crystal, symmetry, case, method, remark, transition level ε(0/+) measured from the VBM [eV]
rhombohedral aluminum fluoride AlF₃, "R-3c, rhombohedral", S_F, ML-r2SCAN with HSE06 band edges, further charges may be stable, 3.7
rhombohedral Sr₂O(CN₂), "R-3m, rhombohedral", Srᵢ, ML-r2SCAN with HSE06 band edges, further charges may be stable, 3.5
monoclinic Ra₂Ti₄O₉F₂, "C2/m, monoclinic", V_F, ML-DD-RSH-CAM, further charges may be stable, 4.7
monoclinic Ti₃GeO₈, "P2/m, monoclinic", V_O, ML-r2SCAN with HSE06 band edges, further charges may be stable, 3.2
orthorhombic Cu₂CdSiTe₂S₂, "Fmm2, orthorhombic", Y_Cd, ML-r2SCAN with HSE06 band edges, further charges may be stable, 1.1
hexagonal BaZn(CO₃)F₂, "P6₃/m, hexagonal", Al_Zn, ML-HSE06, further charges may be stable, 6.4
trigonal BaAlSbO₆, "P-31c, trigonal", V_Sb, ML-HSE06, further charges may be stable, 1.8
Ru3Al2Si3, P-1, interstitial H, ML-r2SCAN with HSE06 band edges, further charges may be stable, 0.5
Ca2TePd2SeO12, P312, Cl on O's site, ML-DD-RSH-CAM, further charges may be stable, 2.6
Cd6Te5S, Cm, interstitial S, ML-HSE06, further charges may be stable, 0.1
tetragonal AgCuCdGeSe₄, "I-4, tetragonal", Cd_Ag, ML-r2SCAN+rVV10 with HSE06 band edges, further charges may be stable, 0.8
Mo2Se3S, P3m1, interstitial H, ML-HSE06, further charges may be stable, 1.1
tetragonal ThNBr, "P4/nmm, tetragonal", Se_N, ML-HSE06, further charges may be stable, 3.6
hexagonal yttrium aluminum carbide YAl₃C₃, "P6₃/mmc, hexagonal", Alᵢ, ML-r2SCAN with HSE06 band edges, further charges may be stable, 0.7
monoclinic Sc₄GeO₈, "Cm, monoclinic", V_Sc, ML-HSE06, further charges may be stable, 1.2
RbGaCr2O8, C2/m, F on O's site, ML-r2SCAN with HSE06 band edges, further charges may be stable, 2.3